Source of all values: a machine-learned model estimating the named method's output, not calculations or measurements. Some random noise has been added.

For one Ca atom in place of a host W atom directly beside an added Zr atom on top of the layer in 1L WSe₂, the pair binding energy (energy of the isolated neutral defects minus that of the neutral pair) expected from surrogate HSE06 is 1.6 eV.
For the pair binding energy (positive if bound) for neutral defects for a defect pair of a Br dopant on an O site and a W dopant on a La site (Br(O)–W(La)) in hexagonal lanthanum(III) oxide, the surrogate HSE06 value is 0.7 eV.
When B on Ga's site next to interstitial Ni in β-Ga2O3 (C2/m) is treated with surrogate HSE06, the binding energy (positive if they attract) (between neutral defects) is 1.4 eV.
This section concerns substitutional Fe on the Al site adjacent to substitutional H on the O site in theta-Al$_2$O$_3$, whose binding energy (positive if they attract) (between neutral defects) in surrogate HSE06 is 0.4 eV.
Question: For F on O's site next to interstitial Ta in InGaZnO4 (P2/m, an ordered alloy), what is the association energy for neutral pair from neutral constituents (positive if bound) in surrogate HSE06? Answer: -0.3 eV.
What does surrogate HSE06 give for the binding energy E_b (neutral defects, energy cost of separating the pair) of a vacant In site next to a Cl substitutional on As in CuAu-type In0.5Ga0.5As (ordered alloy phase)? 1.98 eV.
The binding energy Eb for neutral defects (positive if bound) obtained with surrogate HSE06 for the complex formed by a substitutional C impurity at the Ca site and a Ta interstitial in calcium fluoride (Fm-3m) is about 7.0 eV.
[surrogate HSE06] The E_b (neutral pair from neutral constituents, energy cost of separating the pair) for a pair made of bismuth replacing boron and a boron monovacancy in hexagonal boron nitride is 6.6 eV.
Note that the surrogate HSE06 complex binding energy (neutral defects, isolated defects minus complex) for a complex of zirconium at an interstitial site and sulfur at an interstitial site in cadmium telluride is 3.19 eV.
If surrogate HSE06 is used for a defect pair of a C interstitial defect and Pd on the B site (C_i–Pd_B) in zinc blende boron monoarsenide, the resulting complex binding energy (neutral defects, isolated defects minus complex) is 1.68 eV.
The surrogate HSE06 data give the association energy (neutral pair from neutral constituents, energy cost of separating the pair) for C at the O position paired with a F interstitial defect in cubic yttrium oxide (No. 206) as 1.1 eV.
System: the P_O-La_Be complex in wurtzite BeO; functional: surrogate HSE06; binding energy (positive if they attract) (between neutral defects): 5.36 eV.
We report the surrogate HSE06 binding energy E_b (neutral defects, energy cost of separating the pair) for interstitial Ag next to interstitial Mn in beta-Si3N4 (P63/m) as 1.02 eV.
